formula & symmetry & functional & r2SCAN-calculated gap including spin-orbit effects [eV] \\
\hline
ordered Mg0.25Zn0.75S & C2, No. 5 & ML-r2SCAN + spin-orbit coupling & 3.0 \\
Rb2ThBr5Cl & I4mm, No. 107 & ML-r2SCAN + spin-orbit coupling & 4.3 \\
AgCoZrO4 & Imma, No. 74 & ML-r2SCAN + spin-orbit coupling & 1.2 \\
Sn4Te9 & Pca2_1, No. 29 & ML-r2SCAN + spin-orbit coupling & 0.4 \\
Ra6N3I2F & P-3m1 & ML-r2SCAN + spin-orbit coupling & 1.0 \\
SrCaH2Cl2 & R3 & ML-r2SCAN + spin-orbit coupling & 4.6 \\
SrCaZn2O4 & Pnma, No. 62 & ML-r2SCAN + spin-orbit coupling & 2.5 \\
RaGaSb2 & C2/c, No. 15 & ML-r2SCAN + spin-orbit coupling & 0.5 \\
MgIn2SeS3 & P1, No. 1 & ML-r2SCAN + spin-orbit coupling & 2.2 \\
KPa(TaO4)2 & P-3m1, No. 164 & ML-r2SCAN + spin-orbit coupling & 3.5 \\
Ca3TeO6 & Fm-3m & ML-r2SCAN + spin-orbit coupling & 4.0 \\
SrSbNbO6 & P-31c, No. 163 & ML-r2SCAN + spin-orbit coupling & 3.3 \\